# Learned estimates of DFT results for possibly hypothetical materials

At the ML-DFT-r2SCAN level, monoclinic GaSiP2S2 (Cc, monoclinic) shows an average LO phonon energy of 38.9 meV.
According to ML-r2SCAN+rVV10 and r2SCAN, cubic La3Cu3As4 (I-43d, cubic) has an average LO phonon energy of 21.8 meV.
At the ML-DFT-r2SCAN level, monoclinic LaSbO4 (P21/c, monoclinic) shows an average LO phonon energy of 57.1 meV.
According to ML-DFT-r2SCAN, Ca2GaTaO6 (P21/c) has an average LO phonon energy of 76.9 meV.
According to ML-DFT-r2SCAN, trigonal MgTiTeO6 (P-31c, trigonal) has an average LO phonon energy of 76.1 meV.
At the ML-r2SCAN+rVV10 and r2SCAN level, SrLa5BiS7 (P1) shows an average LO phonon energy of 31.8 meV.
At the ML-DFT-r2SCAN level, orthorhombic Sr2Si2C (Pnma, orthorhombic) shows an average LO phonon energy of 33.8 meV.
At the ML-DFT-r2SCAN level, monoclinic La3Gd5O12 (P2/c, monoclinic) shows an average LO phonon energy of 63.2 meV.
At the ML-DFT-r2SCAN level, cubic Cd6CO8 (Fm-3m, cubic) shows an average LO phonon energy of 50.0 meV.
At the ML-DFT-r2SCAN level, AcMg2H7 (P41212) shows an average LO phonon energy of 108.4 meV.
According to ML-r2SCAN+rVV10 and r2SCAN, hexagonal Mo3Se4S2 (P-6m2, hexagonal) has an average LO phonon energy of 36.4 meV.
According to ML-r2SCAN+rVV10 and r2SCAN, monoclinic AlVSbP3S11 (P21, monoclinic) has an average LO phonon energy of 28.7 meV.
According to ML-DFT-r2SCAN, La2ZrO5 (I4/m) has an average LO phonon energy of 66.0 meV.
According to ML-r2SCAN+rVV10 and r2SCAN, monoclinic C4H15NO12Si5 (P21, monoclinic) has an average LO phonon energy of 68.9 meV.
According to ML-r2SCAN+U+rVV10 and r2SCAN+U, hexagonal Ga4Co2Pd3O14 (P63mc, hexagonal) has an average LO phonon energy of 62.5 meV.
According to ML-r2SCAN+rVV10 and r2SCAN, monoclinic KSH (P21/m, monoclinic) has an average LO phonon energy of 27.0 meV.
At the ML-DFT-r2SCAN level, Ca2AuTaO6 (P21/m) shows an average LO phonon energy of 59.3 meV.
According to ML-DFT-r2SCAN, monoclinic NaH3PO3F (P21/c, monoclinic) has an average LO phonon energy of 63.1 meV.
At the ML-r2SCAN+rVV10 and r2SCAN level, orthorhombic BaGeSnO4 (Pnma, orthorhombic) shows an average LO phonon energy of 43.3 meV.
At the ML-DFT-r2SCAN level, β-NaFeO2-type MgSnN2 shows an average LO phonon energy of 82.0 meV.
At the ML-DFT-r2SCAN level, BaTi4(PO4)6 (R-3) shows an average LO phonon energy of 76.0 meV.
According to ML-DFT-r2SCAN, Ba2InPaO6 (I4/m) has an average LO phonon energy of 55.6 meV.
According to ML-r2SCAN+rVV10 and r2SCAN, trigonal ordered Cs0.5Rb0.5SiBiS4 (P-3m1, trigonal) has an average LO phonon energy of 21.3 meV.
At the ML-DFT-r2SCAN level, rhombohedral Sr2NH (R-3m, rhombohedral) shows an average LO phonon energy of 68.4 meV.
According to ML-DFT-r2SCAN, tetragonal AgGa2PSe2 (I-4m2, tetragonal) has an average LO phonon energy of 31.0 meV.
According to ML-r2SCAN+U+rVV10 and r2SCAN+U, hexagonal BiO2 (P63mc, hexagonal) has an average LO phonon energy of 52.5 meV.
At the ML-DFT-r2SCAN level, GdSbS2O10 (C2/c) shows an average LO phonon energy of 56.3 meV.
According to ML-DFT-r2SCAN, tetragonal BaGe2F6 (P-4m2, tetragonal) has an average LO phonon energy of 33.1 meV.
At the ML-DFT-r2SCAN level, monoclinic Zn4V2O9 (P21, monoclinic) shows an average LO phonon energy of 53.7 meV.
According to ML-DFT-r2SCAN, CuGa2AsSe2 (Immm) has an average LO phonon energy of 28.0 meV.
At the ML-DFT-r2SCAN level, NaSbClF3 (Imm2) shows an average LO phonon energy of 34.2 meV.
At the ML-DFT-r2SCAN level, tetragonal Ra5Au2O8 (I4/mmm, tetragonal) shows an average LO phonon energy of 33.2 meV.